Estimates for ideal, clean interfaces

## TaO$_{2}$(100)/NdOBr(001) interface
ML-predicted r2SCAN+rVV10 results
remark: this method failed a lab check: work of separation
ideal work of separation: 0.31 J/m2

## Im-3m Cs(110) on I-42d CuGaS2(110)
ML-predicted r2SCAN+rVV10 results
remark: this method failed a lab check: work of separation
ideal work of separation: 0.93 J/m2

## K$_{2}$S(111)/NaNO$_{3}$(0001) interface
ML-predicted r2SCAN+rVV10 results
ideal work of separation: 0.34 J/m2

## Zn(0001)/KBr(100) interface
ML-predicted r2SCAN+rVV10 results
remark: this method failed a lab check: work of separation
ideal work of separation: 0.31 J/m2